Read every value below as a machine-learned estimate of what the stated method would give, not as a calculation or measurement. Some random noise has been added.

Density functional theory with ML-r2SCAN+rVV10 puts the film-substrate work of separation (including relaxation, with the impurity remaining on the surface where it is more stable) for the Cu(001)-on-VN(110) interface carrying 5.6e14 atoms/cm² of B (remark: this method has passed no lab check, and failed one on pairs that react) at about 2.82 J/m².
If ML-r2SCAN+rVV10 is used for β-gallia-structured Ga$_{2}$O$_{3}$(100) covered first with 8.5 F atoms per square nanometre and then with Zn(0001) (remark: this method failed a lab check: a work of adhesion's change between two substrates), the resulting work of separation (relaxed separated slabs minus the joined interface, per unit area, with the impurity on its preferred side) is 0.7 J/m².
In the case of a layer of TiN(001) on a substrate of TiSi-terminated Ti$_{5}$Si$_{3}$(0001) with an amount of F equivalent to 0.37 ML sandwiched between them (remark: not checked against measurements), the relaxed work of separation (impurity left on the energetically preferred surface) from ML-r2SCAN is 0.88 J/m².
Result for the Pt(001)-on-rutile-structured TiO$_{2}$(100) interface carrying 0.60 ML of O (remark: not checked against measurements), ML-r2SCAN level, relaxed separation work: 0.30 J/m².
Property: relaxed separation energy per unit area; system: Bi(0001) on NbO(110) with Cl impurities at 1.0e15 cm⁻² where the two meet (remark: this method has passed no lab check, and failed one on pairs that react); ML-r2SCAN+rVV10 value: 0.3 J/m².
With ML-r2SCAN+rVV10, the interfacial work of separation for a film of Cd(0001) on LiTaO$_{3}$(11$\bar{2}$0) with an amount of Mn equivalent to 1.00 ML at the interface (remark: this method failed a lab check: a work of adhesion's change between two substrates) is 1.3 J/m².
The relaxed separation work that ML-r2SCAN+rVV10 assigns to a layer of Cr(110) on a substrate of CaF$_{2}$(111) with 8.9e14 atoms/cm² of B sandwiched between them (remark: this method failed a lab check: a work of adhesion's change between two substrates) is about 0.4 J/m².
The ML-r2SCAN value of the work of separation after relaxation for an overlayer of CuAu(101) on MoO$_{2}$($\bar{1}$01) with 2.8 H atoms per square nanometre at the buried interface (remark: not checked against measurements) is 0.1 J/m².
